Machine-learning estimates, not calculations

estimated HSE06 gives Ga at a site normally held by O immediately neighbouring the Sn_In substitutional defect in bixbyite In2O3 a binding energy (Fermi level at the host's own trapped hole's level) of -1.59 eV.
ML-predicted HSE06 gives interstitial H next to interstitial vanadium (V, which isn't a vacancy) in wurtzite GaN (P63mc) an Eb for (H(i)-vanadium(i))^4+ formed from H(i)^+ + vanadium(i)^3+ (positive means attraction) of -1.05 eV.
ML-estimated HSE06 gives a complex of lithium in place of one zirconium atom and tungsten at a zirconium site in monoclinic ZrO2 a pair binding energy at total charge +1 of 0.75 eV.
surrogate HSE06 gives one As atom in place of a host Ga atom paired with the Li-on-Ga substitution at nearest-neighbour distance in β-Ga2O3 a binding energy for As_Ga(0) + Li_Ga(-2) → As_Ga–Li_Ga(-2) of 0.23 eV.
ML-predicted HSE06 gives the Mg_Al-Mg_Al complex in α-Al2O3 (R-3c) a binding energy of the -1 complex of 0.25 eV.
ML-predicted HSE06 predicts that one Hf atom in place of a host Ti atom adjacent to an extra Co atom between lattice sites in anatase TiO2 has a fixed-charge binding energy (q = +3) of -0.03 eV.
surrogate HSE06 gives Ga on Sn's site next to interstitial Cr in litharge-type SnO a reaction energy gain for Ga_Sn(0) + Cr_i(+2) → Ga_Sn–Cr_i(+2) of 1.07 eV.
estimated HSE06 gives N at an interstitial site with one Ca atom in place of a host Ga atom as its nearest neighbour in crystalline InGaZnO4, with Ga and Zn ordered in rows a reaction energy gain for Ca_Ga(-1) + N_i(+2) → Ca_Ga–N_i(+1) of 1.19 eV.
surrogate HSE06 predicts that an extra, interstitial Na atom beside interstitial Cl in C (Fd-3m) has a charge-conserving binding energy for Cl_i(-1) + Na_i(+1) → Cl_i–Na_i(0) of 2.26 eV.
ML-HSE06 gives an extra H atom between lattice sites and C at an interstitial site on neighbouring sites in diamond-cubic Ge (Fd-3m) a complex binding energy, C_i(0) + H_i(-1) → C_i–H_i(-1) of 2.01 eV.
estimated HSE06 predicts that Cl on N's site next to Sc on Al's site in wurtzite AlN (P63mc) has a neutral binding energy of 0.51 eV.
ML-HSE06 gives Pd replacing a Si atom next to Sb substituting for Si in diamond cubic Si (Fd-3m) a pair binding energy at total charge +1 of 0.23 eV.
ML-predicted HSE06 predicts that a Sr atom occupying a La lattice site neighboring vanadium at an interstitial site in hexagonal lanthanum oxide (P3̄m1, no. 164) has a binding energy E_b for E_F at the CBM (energy cost of separating the pair) of -0.04 eV.
surrogate HSE06 gives the Mg_Hf-O_i pair in monoclinic HfO2 (P21/c) a binding energy, neutral complex from neutral partners of 1.41 eV.
ML-HSE06 gives the Ag-on-Ca substitution and substitutional O on the F site on neighbouring sites in CaF2 (Fm-3m) a binding energy with pair and constituents neutral of 1.23 eV.
estimated HSE06 predicts that a N_i interstitial beside gallium substituting for carbon in 3C-SiC (F-43m) has a defect-pair binding energy for Ga_C(0) + N_i(+1) → Ga_C–N_i(+1) of 1.24 eV.